compound, space group, case, theory, remark, result
film of C2/c LuNbO4 (110) on Fm-3m KCl (100), -, -, ML-r²SCAN+rVV10, this method failed a lab check, work of separation W_sep 0.65 J/m²
"a-SiO2/(P,Ag)O_x/a-HfO2 (P:Ag = 75:25 in the interlayer)", -, -, ML-DFT-r2SCAN, a learned potential made the glass; this method failed a lab check; the HfO2 is largely crystalline, V_th shift -0.787 V
V3Ta2Ge, "P63/mmc, #194", -, "an ML model of the bands' velocities (r²SCAN, with PBEsol's spin-orbit correction)", -, intraband plasma energy at the r2SCAN level 3.20 eV
SnCeCa4Sb2O12, "Pmmm, #47", -, ML-DFT-r2SCAN, -, predicted energy band gap 0.00 eV
Al2Zn2CaGe2, "P-6m2, #187", -, ML-DFT-r2SCAN, -, direction-averaged coefficient of linear thermal expansion (CLTE) at 300 K 15.4 ppm/K
IrTe, R-3m, (0001) surface, an ML model of the study of adsorption in HSE06+D4 (starting from r²SCAN's structures), -, adsorption energy E_ads of CO calculated using HSE06 with the D4 dispersion correction -0.20 eV
Mo15Nb, "Pm-3m, #221", -, ML-DFT-r2SCAN, -, shear elastic modulus 123 GPa
LaTlNa2O4, "P4, #75", -, ML-DFT-r2SCAN, -, electron effective mass 0.44 m_e
Ca5Ti7, "C2/m, #12", -, ML-DFT-r2SCAN, -, predicted energy band gap 0.00 eV
Si0.92Mg0.08O0.768N0.768 glass, -, -, ML-r²SCAN+rVV10, a learned potential made the glass, mass density ρ_m 2.76 g/cm³
film of Fm-3m Rh (111) on Fd-3m La2Zr2O7 (110), -, -, ML-r²SCAN+rVV10, this method failed a lab check, work of separation W_sep 1.02 J/m²
Os (0001)–SrF2 (111) interface, -, -, ML-r²SCAN+rVV10, this method failed a lab check, work of separation W_sep 0.55 J/m²